Te₅₄Se₂₈Si₁₈ glass was studied in ML-r2SCAN+D3 (remark: a learned potential made the glass), where its predicted bandgap energy with band tails omitted equals 1.26 eV.

the (101̄0) AgAl₃Zn₃ surface (space group P6₃/m) was studied in ML-r2SCAN meta-GGA, where its work function Φ equals 4.27 eV.

Within ML-HSE06 hybrid DFT, Cl₂Ge₃S₂ (space group P1) is found to have a predicted Eg of 2.39 eV.

Within ML-r2SCAN meta-GGA, the (001) surface of AgTiO(AsO4) (space group Pnma) is found to have an ionization potential of 6.32 eV.

Within ML-r2SCAN meta-GGA, Sr2LaSbO6 (space group R-3) (at 300 K) is found to have a κL (isotopically pure) of 1.48 W/(m K).

NdGdMnNiO6 (space group C2/m) (at 300 K) was studied in ML-r2SCAN+U, where its κL (isotopically pure) equals 5.4 W/(m K).

Within ML-HSE06 hybrid DFT, CoO₆RuV (space group P4₂nm) is found to have a predicted Eg of 1.22 eV.

Y6Ir5Ag (space group Immm) was studied in ML-DFT (PBEsol), where its formation energy per atom equals -0.71 eV/atom.

the a-ZrO₂/crystalline Ag₃W interface was studied in ML-r2SCAN meta-GGA (remark: a learned potential made the glass), where its W_sep (unrelaxed) equals 1.27 J m-2.

a Ru(0001)/Ta₃N₅(011) stack was studied in ML-r2SCAN+rVV10 (remark: this method failed a lab check), where its ideal work of separation equals 2.24 J m-2.

Within ML-r2SCAN+U, Nb₃O₁₂Pb₂V (space group Pc) is found to have an effective hole mass of 3.15 m₀.

Within ML-HSE06 with spin–orbit coupling, the In₀.₁₈₇₅Al₀.₁₂₅Ga₀.₆₈₇₅As/AlAs₀.₆₈₇₅P₀.₃₁₂₅ heterojunction, coherently strained to (001)-oriented GaAs (remark: this method failed a lab check) is found to have a conduction band offset Ec(AlAs₀.₆₈₇₅P₀.₃₁₂₅) − Ec(In₀.₁₈₇₅Al₀.₁₂₅Ga₀.₆₈₇₅As) of 0.02 eV.

Within ML-HSE06 hybrid DFT, Cl₄F₄Ge₂O (space group P2₁2₁2) is found to have a predicted Eg of 4.28 eV.

The point defect La_Ba in mazorite (Ba₃O₈P₂) (at the allowed chemical potentials that minimize its formation energy) was studied in ML-r2SCAN with HSE06 band edges (remark: further charges may be stable), where its defect formation energy at mid-gap equals -0.14 eV.

The point defect Vac_Ga⁰ in GaLuO₃ (space group R3̄c) (under gallium-rich conditions) was studied in ML-r2SCAN meta-GGA, where its energy of formation equals 9.13 eV.

Hf2Cu on diamond(111) was studied in ML-r2SCAN meta-GGA, where its γ_int equals 2.24 J m-2.